Estimated by a model fitted to DFT

Crystal	Case	Method	Remark	Transition level above valence band (+2/+1) [eV]
beta-Ga2O3	complex of Li at an interstitial site and the W_Ga substitutional defect at nearest-neighbour separation	ML-HSE06	shallow levels aren't counted	3.12